Surrogate-model predictions

{"compound": "beta-SiC", "system": "Sb_Si-Ni_i associate", "method": "ML-HSE06", "E_bind (energy released on pairing) for Sb_Si^• + Ni_i^• → (Sb_Si–Ni_i)^•• [eV]": -0.53}
{"compound": "ferroelectric orthorhombic HfO2", "system": "Se_O-Ta_Hf associate", "method": "estimated HSE06", "E_bind (energy released on pairing) for Se_O^× + Ta_Hf′′′ → (Se_O–Ta_Hf)′′′ [eV]": 1.06}
{"compound": "sapphire (Al2O3)", "system": "B_Al-C_i associate", "method": "ML-estimated HSE06", "remark": "shallow levels aren't counted", "(0/+) thermodynamic transition level below the conduction band edge [eV]": 4.1}
{"compound": "β-Si3N4", "space_group": "P6_3/m", "system": "diffusion of interstitial Zn, singly positive", "method": "estimated r2SCAN", "migration barrier [eV]": 0.12}
{"compound": "monoclinic ZrO2", "space_group": "P2_1/c", "system": "In_Zr-Nb_Zr associate", "method": "ML-HSE06", "E_bind (energy released on pairing) for In_Zr^× + Nb_Zr^• → (In_Zr–Nb_Zr)^• [eV]": 0.13}
{"compound": "Hf1 O4 Zr1", "space_group": "Pc", "system": "I_O-W_Hf associate, ordered alloy", "method": "ML-predicted HSE06", "E_bind (energy released on pairing) for neutral defects [eV]": 1.36}